Estimates, from a fitted model

ML-estimated lattice constant a [angstroms]
Sm2SiBe2O7 [P-421m] 7.82
Mg0.94Co0.06PtF6 [R-3] 5.094
AgSmB3 [I4/mmm] 3.826
TiC0.03N0.97 [Fm-3m] 4.355
PbNi2Br8 [P4/mcc] 7.07
Cs2SiH6 [Fm-3m] 9.43
CuGdBi [F-43m] 5.214
Ba0.95HO2.9Pb0.05 [P-3m1] 6.74